Neural-network predictions for materials that may not exist

- Sc6Cu2O (C2/m), oxygen vacancy (v_O) diffusion, path: the easiest: ML-r2SCAN+U on a learned potential's paths migration energy 2.54 eV
- Sr2Zn4SnSb3 (P-4m2): ML-DFT-r2SCAN plasma energy 4.52 eV
- In0.5Al0.25Ga0.25As/GaSb0.9375As0.0625 heterojunction, coherently strained to (001)-oriented GaSb: ML-HSE06+SOC (remark: this method failed a lab check) conduction band lineup (GaAs0.0625Sb0.9375 measured from In0.5Al0.25Ga0.25As) 0.48 eV
- Ti4NbSbO13 (P2/m), at 300 K: ML-r2SCAN+U lattice thermal conductivity κ_pure of isotopically pure material 5.2 W/mK
- Zr2TiBi4O12 (Pban): ML-DFT-HSE06 high-frequency dielectric constant ε_∞ 5.47
- CsBiGeS4 (P21/c): ML-r2SCAN and r2SCAN+rVV10 low-frequency dielectric constant 19.1
- Mg2Ti3SbN3 (I4/mmm), (001)-oriented surface: an ML model of the study of adsorption in HSE06+D4 (starting from r2SCAN's structures) energy of adsorption of OH from the D4-corrected HSE06 hybrid functional -0.69 eV
- BeB12H12 (P1): ML-DFT-r2SCAN hole effective mass m_p* 8.0 mₑ
- glassy Ba8Ge25Se67: ML-r2SCAN+rVV10 (remark: a learned potential made the glass) energy of formation from the elements -0.34 eV per atom
- glassy 68.3SiO2·22B2O3·9.8ZnO: ML-r2SCAN+rVV10 (remark: a learned potential made the glass) Young modulus 45.8 GPa
- In0.625Al0.125Ga0.25Sb/InSb heterojunction, coherently strained to (001)-oriented CdTe: ML-HSE06+SOC (remark: this method failed a lab check) valence band lineup (In0.625Al0.125Ga0.25Sb measured from InSb) -0.06 eV
- P-4m2 HgCdTe2(100) [zincblende (110)] on I-42d CuGaSe2(103): ML-r2SCAN+rVV10 (remark: this method failed a lab check) ideal work of separation 0.49 J/m2
- Zn4Pd2In5 (Pbam), (010)-oriented surface: ML-DFT-r2SCAN surface formation energy 0.67 J/m2
- a-Ta0.6Ge0.4O2.3–SiGe interface: ML-r2SCAN with hybrid band edges (remark: a learned potential made the glass; this method failed a lab check) conduction band offset (CBO, Ta0.6Ge0.4O2.3 relative to SiGe) 1.24 eV
- LaHf4Se8 (R-3m): ML-DFT-HSE06 predicted VBM–CBM gap 0.00 eV
- CuAgHgP2S6 (C2): ML-r2SCAN+rVV10 hole effective mass m_p* 1.26 mₑ